Formula, Symmetry, Theory, Energy of formation [eV per atom]
SrNi₂P₂, P6₃mc, ML-r2SCAN, -0.8
Sr7GdAl28Au14, P21/c, ML-r2SCAN, -0.6
InTiO₃, Pbca, ML-r²SCAN+U+rVV10, -2.6
Zn2NF, Pna21, ML-r2SCAN, -1.0
BaPdAuGe₂, P4/nmm, ML-r2SCAN, -0.6
Na5YV2O9, P-421m, ML-r2SCAN, -2.6
Ba2RhP, Amm2, ML-r²SCAN+rVV10, -0.8
Li₃Al₃Fe₄Co₂Sb₃Rh₃, P6̄2m, ML-r2SCAN, -0.3
YAg₃GeO₄, P4₂/nnm, ML-r2SCAN, -1.6
MgMnScO4, Imma, ML-r²SCAN+U, -3.0
Ti2Rh3Sn, P-3m1, ML-r2SCAN, -0.7
NaTlBr4, P212121, ML-r²SCAN+rVV10, -1.0